Learned estimates of DFT results for materials that may not exist (not calculations).

- Ga$_{2}$Au$_{7}$Pd (space group I4/mmm), (102)-oriented surface: ML-DFT (r2SCAN) workfunction 4.8 eV
- YLuO3/PbTi0.75Ge0.25O3 on LSAT(001): an ML model of a dielectric-dependent hybrid + SOC (remark: this method failed a lab check) conduction band offset (PbTi$_{0.75}$Ge$_{0.25}$O$_{3}$ relative to YLuO$_{3}$) -3.3 eV
- Mo$_{2}$VTi$_{2}$ (space group R$\bar{3}$m): ML-DFT (r2SCAN) shear modulus μ 55 GPa
- crystalline TiBiN$_{2}$ electrode on amorphous Al$_{2}$O$_{3}$: ML-DFT (r2SCAN) (remark: a learned potential made the glass) ideal work of separation with unrelaxed surfaces 1.0 J/m2
- bilayer NbFeSe3: ML-r²SCAN+rVV10 (remark: this method failed a lab check) interfacial work of separation 0.32 J/m2
- 55.7SiO$_{2}$·30.7CaO·13.6Al$_{2}$O$_{3}$ glass: ML-DFT (r2SCAN) (remark: a learned potential made the glass) ε$_{s}$ 7.2
- silver aluminum telluride (space group I$\bar{4}$2d), P$_{Te}$: ML-hybrid DFT (HSE06) (remark: further charges may be stable) acceptor ionization energy (1-/0) 0.3 eV
- 50.4In$_{2}$O$_{3}$·42.5MgO·7.1B$_{2}$O$_{3}$ glass: ML-r²SCAN+rVV10 (remark: a learned potential made the glass) modulus of elasticity 109 GPa
- Pt$_{2}$CaP$_{2}$ (space group P$\bar{3}$m1): ML-DFT (r2SCAN) formation energy per atom -0.9 eV atom⁻¹
- bilayer of CdSO3(H2O): ML-r²SCAN+rVV10 (remark: this method failed a lab check) interfacial work of separation 0.35 J/m2
- RhTi electrode on amorphous HfO$_{2}$, interfacial oxygen 4.5 nm⁻²: ML-DFT (r2SCAN) (remark: a learned potential made the glass; this method failed a lab check) gate electrode EWF 4.1 eV
- amorphous La$_{0.8}$Sc$_{0.2}$O$_{1.09}$N$_{0.27}$ gate dielectric on GaN: ML-r²SCAN with hybrid band edges (remark: a learned potential made the glass; this method failed a lab check) ΔE$_{c}$ (barrier for electrons) 1.0 eV
- Pb(001) on MgWO4(−111) (wolframite structure): ML-r²SCAN+rVV10 with HSE06 band edges Schottky barrier height for electrons 0.4 eV
- LaAl$_{0.25}$Y$_{0.75}$O$_{3}$/Sr$_{0.5}$Pb$_{0.5}$HfO$_{3}$ heterojunction, (001) orientation, at the in-plane lattice constant of BaSnO$_{3}$: an ML model of a dielectric-dependent hybrid + SOC (remark: this method failed a lab check) valence band offset (LaAl$_{0.25}$Y$_{0.75}$O$_{3}$ relative to Sr$_{0.5}$Pb$_{0.5}$HfO$_{3}$) -0.6 eV
- antarcticite (CaCl$_{2}$·6H$_{2}$O): ML-hybrid DFT (HSE06) high-frequency dielectric constant 2.3
- ML GaTe on a Hf(0001) electrode: ML-r²SCAN+rVV10 with HSE06 band edges (remark: this method failed a lab check) Schottky barrier height for electrons 0.7 eV